Estimates for ideal, clean interfaces

ML-r2SCAN+rVV10 gives La(111) on Pd2Si(10−11) (Fe2P structure) (remark: this method has passed no lab check, and failed one on pairs that react) a work of interfacial separation per unit area of 3.03 J m-2.
ML-r2SCAN+rVV10 gives tantalum dioxide (101) grown on PdCoO₂(0001) an interface separation energy of 4.17 J m-2.
ML-r2SCAN+rVV10 predicts that tungsten monoboride (001) grown on MgAu(110) has an interface separation energy of 2.46 J m-2.
ML-r2SCAN+rVV10 gives hafnium nitride (100) grown on tantalum diarsenide (201̄) an interface separation energy of 2.33 J m-2.
ML-r2SCAN+rVV10 gives NbRu(101) grown on Mo₃Ge(100) an interface separation energy of 4.72 J m-2.
ML-r2SCAN+rVV10 predicts that Co₂AlSi₂(0001) grown on tantalum nitride (101̄0) [P6̄m2] has an interface separation energy of 1.66 J m-2.
ML-r2SCAN+rVV10 gives AlGaN₂(100) [wurtzite (11-20)] grown on tetragonal germanium dioxide (100) an interface separation energy of 1.04 J m-2.
ML-r2SCAN+rVV10 predicts that the interface between sodium(110) and Pt-terminated delafossite-type PtCoO₂(0001) (remark: this method has passed no lab check, and failed one on pairs that react) has a work of interfacial separation per unit area of 2.32 J m-2.
ML-r2SCAN+rVV10 gives tantalum monoboride (001) grown on scandium antimonide (100) an interface separation energy of 2.51 J m-2.
ML-r2SCAN+rVV10 gives manganese dioxide (110) grown on copper zinc germanium selenide (101) an interface separation energy of 1.19 J m-2.
ML-r2SCAN+rVV10 gives beryllium(0001) grown on GST124(0001) (remark: this method failed a lab check: work of separation) an interface separation energy of 0.37 J m-2.
ML-r2SCAN+rVV10 predicts that zinc metatitanate (0001) grown on aluminum antimonide (111)B has an interface separation energy of 1.7 J m-2.
ML-r2SCAN+rVV10 predicts that Fm-3m SrS(100) on F-43m BeTe(100) has an interface separation energy of 0.72 J m-2.
ML-r2SCAN+rVV10 gives Fm-3m NbC(100) on P-3m1 BaMg2As2(10-11) (remark: this method failed a lab check: work of separation) an interface separation energy of 0.72 J m-2.
ML-r2SCAN+rVV10 gives I-43d Sc4C3(110) on R-3m RbErS2(10-14) an interface separation energy of 1.28 J m-2.
ML-r2SCAN+rVV10 gives CoPt(101) grown on titanium dioxide (110) [P4₂/mnm] (remark: this method failed a lab check: work of separation) an interface separation energy of 0.81 J m-2.
ML-r2SCAN+rVV10 gives cobalt distannide (110) grown on titanium trialuminide (001) an interface separation energy of 2.46 J m-2.
ML-r2SCAN+rVV10 predicts that magnesium hydride (110) grown on niobium iron antimonide (110) has an interface separation energy of 1.58 J m-2.
ML-r2SCAN+rVV10 predicts that P6/mmm YGa2(0001) on Ibam V6Si5(011) has an interface separation energy of 2.59 J m-2.
ML-r2SCAN+rVV10 gives ruthenium(101̄1) grown on beryllium(101̄0) an interface separation energy of 5.02 J m-2.
ML-r2SCAN+rVV10 gives gallium(001) grown on SrZnF₄(001) (remark: this method failed a lab check: work of separation) an interface separation energy of 0.4 J m-2.
ML-r2SCAN+rVV10 gives P63/mmc Ti2AlC(0001) on P21/m V2O5(001) (remark: this method failed a lab check: work of separation) an interface separation energy of 4.85 J m-2.
ML-r2SCAN+rVV10 predicts that CoPt(001) grown on iridium oxide (100) has an interface separation energy of 3.5 J m-2.
ML-r2SCAN+rVV10 predicts that copper(110) grown on lithium fluoride (100) (remark: this method failed a lab check: work of separation) has an interface separation energy of 0.46 J m-2.